Surrogate-model predictions

We ran ML-predicted HSE06 hybrid DFT on B on Hf's site next to a vacancy of Hf in HfO2 (space group Pca21) (remark: shallow levels aren't counted) and found that its (3-/2-) thermodynamic transition level above the valence band edge is 1.91 eV.